To the reader: each result here is what a machine-learned model estimates the named functional would give, not a calculation or measurement. Some random noise has been added.

Turning to the 1NN complex of one As atom in place of a host O atom with Pt on the In sublattice in crystalline InGaZnO4, with Ga and Zn ordered in rows (remark: all defects neutral), the ML-HSE06 defect-defect binding energy amounts to 0.62 eV.
Property: association energy (energy released on pairing, with all species neutral); system: the first-neighbour pair formed by Ag at a site normally held by Si and the Zr interstitial in 3C-SiC; ML-HSE06 value: 4.5 eV.
Next is a pair of adjacent defects in BAs comprising the Zr_i defect and a single Y atom replacing B (remark: all defects neutral), where ML-HSE06 puts the pair binding energy at 1.6 eV.
Evaluating the neutral-pair binding energy (positive when the pair is more stable than its separate neutral parts) for monolayer MoTe2 containing the Ni adatom and an added Zn atom on top of the layer as nearest neighbours with ML-HSE06 gives 1.30 eV.
Estimated neutral binding energy (referenced to the two isolated neutral defects, positive if pairing is favoured) for Au at an interstitial site as a nearest neighbour of substitutional Cl on the C site in 3C-SiC (ML-HSE06): 2.0 eV.
Method: ML-HSE06; property: pair binding energy (neutral charge states, negative if unbound); structure: W at an interstitial site and the Ni interstitial side by side in zinc-blende BAs; value: about 0.9 eV.
In this work, the binding energy (neutral pair relative to its separate neutral parts, positive if bound) for the first-neighbour pair formed by an extra Sc atom between lattice sites and the Sb_N substitutional defect in BN (F-43m) at the ML-HSE06 level is 1.1 eV.
We report the ML-HSE06 neutral binding energy (referenced to the two isolated neutral defects, positive if pairing is favoured) for a vacancy on the Ca sublattice immediately neighbouring substitutional Na on the Ca site in CaF2 as -0.30 eV.
We consider the nearest-neighbour configuration of the O_i defect and F at an interstitial site in Si2N2O (remark: all defects neutral), for which the ML-HSE06 defect-pair binding energy is 1.2 eV.
ML-HSE06 predicts the complex binding energy (sum of the two neutral formation energies minus that of the neutral pair) for a complex of a substitutional In atom and one Mn atom in place of a host C atom at nearest-neighbour separation in diamond to be about 2.3 eV.
Method: ML-HSE06; property: pair binding strength (energy by which the neutral pair lies below its separate neutral constituents); structure: the nearest-neighbour pair of interstitial Ta and As at a site normally held by O in litharge-type SnO; value: about 0.7 eV.
The ML-HSE06 value of the binding energy (neutral pair relative to its separate neutral parts, positive if bound) for interstitial Zn and Sc at an interstitial site in adjacent positions in the zinc-blende GaP lattice is 0.62 eV.
The predicted pair stabilization energy (energy saved by combining two neutral defects into a neutral complex) for a complex of the Pt-on-Sr substitution and a single Sr vacancy at nearest-neighbour separation in SrTiO3 (I4/mcm), using ML-HSE06, is 2.87 eV.
This section concerns the nearest-neighbour configuration of one Sb atom in place of a host O atom and the Au_i defect in rock-salt MgO, whose pair stabilization energy (energy saved by combining two neutral defects into a neutral complex) in ML-HSE06 is about 2.4 eV.
